BSeF (space group P2₁/m), fluorine-on-selenium antisite (F(Se)), under the most favorable growth conditions for the defect by ML-r²SCAN+rVV10 with HSE06 band edges (remark: further charges may be stable) -> defect formation energy E^f for a mid-gap Fermi level 2.38 eV
Ag3AsS4 (space group Pmn21), Te on S's site by an ML model of the study of a defect (r²SCAN, against HSE06's band edges) (remark: further charges may be stable) -> defect formation energy at mid-gap under the most favorable growth conditions 0.57 eV
C₂₈H₂₄CoN₁₈ (space group P-1), nitrogen-on-hydrogen antisite (N(H)), under the most favorable growth conditions for the defect by ML-r²SCAN with HSE06 band edges (remark: further charges may be stable) -> defect formation energy E^f for a mid-gap Fermi level 0.74 eV
Hf₇TiO₁₆ (space group P1), aluminum substitutional on titanium (Al(Ti)), under the most favorable growth conditions for the defect by ML-r²SCAN with HSE06 band edges (remark: further charges may be stable) -> defect formation energy E^f for a mid-gap Fermi level 0.66 eV
ScP₅ (space group Cm), zirconium substitutional on scandium (Zr(Sc)), under the most favorable growth conditions for the defect by ML-r²SCAN with HSE06 band edges (remark: further charges may be stable) -> defect formation energy E^f for a mid-gap Fermi level 0.44 eV
Ba₄MgGe₂N₆ (space group Fddd), magnesium-on-barium antisite (Mg(Ba)), under the most favorable growth conditions for the defect by ML-r²SCAN with HSE06 band edges (remark: further charges may be stable) -> defect formation energy E^f for a mid-gap Fermi level 1.24 eV
MgHgZn2Se4 (space group I-42m), interstitial H by an ML model of the study of a defect (r²SCAN+rVV10, against HSE06's band edges) (remark: further charges may be stable) -> defect formation energy at mid-gap under the most favorable growth conditions 1.43 eV
Sn₂Ge₂SeS₃ (space group Pm), sodium interstitial (Naᵢ), under the most favorable growth conditions for the defect by ML-r²SCAN+rVV10 with HSE06 band edges (remark: further charges may be stable) -> defect formation energy E^f for a mid-gap Fermi level 1.52 eV
Hf₃Ni₄Bi₄ (space group I-42m), hafnium-site vacancy (V(Hf)), under the most favorable growth conditions for the defect by ML-r²SCAN with HSE06 band edges (remark: further charges may be stable) -> defect formation energy E^f for a mid-gap Fermi level 2.78 eV
Cu2CaGeSe2S2 (space group P1), W on Cu's site, in the growth that favours it most by ML-r²SCAN with HSE06 band edges (remark: further charges may be stable) -> defect formation energy E^f for a mid-gap Fermi level 4.32 eV
BiCrBPTe₆ (space group P1), phosphorus-site vacancy (V(P)), under the most favorable growth conditions for the defect by ML-r²SCAN+rVV10 with HSE06 band edges (remark: further charges may be stable) -> defect formation energy E^f for a mid-gap Fermi level 0.97 eV
Y2O3 (space group Ia-3), Zr on Y's site, in the growth that favours it most by ML-r²SCAN with HSE06 band edges (remark: further charges may be stable) -> defect formation energy E^f for a mid-gap Fermi level -1.46 eV